Learned estimates of DFT results (not first-principles results)

Task: estimate the ML-r²SCAN with HSE06's shift result for amorphous Zr30S45Se25 (remark: a learned potential made the glass; this method failed a lab check).
Answer: estimated optical band gap (Tauc) 2.10 eV

Q: What does ML-DFT (r2SCAN) give for CaCuIn6 (P4/mmm)?
A: The estimated Eg is 0.00 eV.

Task: estimate the ML-DFT-PBEsol result for CoRhSb (210) (Pnma).
Answer: γ_surf 1.28 J/m²

Q: What does ML-DFT (r2SCAN) give for MgPtTeSe (010) (Cc)?
A: The valence band maximum below the vacuum level is 5.31 eV.

Q: What does ML-r²SCAN+rVV10 with HSE06 band edges give for Ce(001) on a TiO2-terminated cubic perovskite-type SrTiO3(001) substrate?
A: The Schottky barrier Φn is -0.12 eV.

Task: estimate the ML-RPBE result for Al4SiC4 (001) (Pmmn).
Answer: DFT-RPBE adsorption energy E_ads of N 0.61 eV

Task: estimate the ML-DFT (r2SCAN) result for YAu2Ge2 (105) (I4/mmm).
Answer: E_vac − EF 4.24 eV

Task: estimate the ML-r²SCAN+rVV10 result for Cu3In5As2Se6 (I-43m).
Answer: estimated Eg 0.08 eV

Q: What does ML-DFT (r2SCAN) give for La4Au (I4/mmm)?
A: The estimated Eg is 0.00 eV.

Task: estimate the ML-DFT (r2SCAN) result for amorphous silicon tantalum yttrium oxynitride (Si0.63Ta0.18Y0.19O0.998N0.665) (remark: a learned potential made the glass).
Answer: estimated electronic gap counting tail states 2.73 eV

Task: estimate the ML-r²SCAN+rVV10 result for Nb2VTi (211) (Fm-3m).
Answer: E_vac − EF 3.87 eV

Task: estimate the ML-DFT (r2SCAN) result for Er2MoO5 (P42/m).
Answer: modulus of elasticity in shear 77 GPa